Machine-learning estimates, not calculations

We ran ML-estimated HSE06 on a nearest-neighbor pair of interstitial F and Li substituting for B in bulk hexagonal BN and found that its binding energy of the neutral pair is 3.13 eV.
When Si on N's site next to Ta on Si's site in β-Si3N4 is calculated with ML-estimated HSE06 (remark: shallow levels aren't counted), the transition level for +4/+3 relative to the VBM is 0.73 eV.
We ran ML-estimated HSE06 on Li on Si's site next to Mg on Si's site in ZrSiO4 [I41/amd] (remark: shallow levels aren't counted) and found that its transition level above valence band (0/-1) is 1.7 eV.
When substitutional selenium on the oxygen sublattice next to an Y_Hf substitution in baddeleyite-type HfO2 is calculated with ML-predicted HSE06 (remark: shallow levels aren't counted), the (+1/-1) level measured from the valence band maximum is 2.12 eV.
We ran ML-HSE06 on interstitial Co next to interstitial H in theta-Al2O3 (remark: shallow levels aren't counted) and found that its transition level for +2/0 relative to the VBM is 3.61 eV.
We ran ML-predicted HSE06 on the Te_N-Mn_i pair in wurtzite GaN and found that its binding energy for Te_N(+1) + Mn_i(+2) → Te_N–Mn_i(+3) is -0.98 eV.
When P at a site normally held by O paired with one Mn atom in an interstitial position at nearest-neighbour distance in rutile TiO2 is calculated with ML-estimated HSE06, the neutral-state association energy is 1.64 eV.
We ran ML-estimated DFT-HSE06 on F at the S position complexed with an interstitial vanadium atom in 2H-tungsten disulfide and found that its association energy for F_S[0] + vanadium_i[0] → (F_S-vanadium_i)[0] (positive if bound) is 1.22 eV.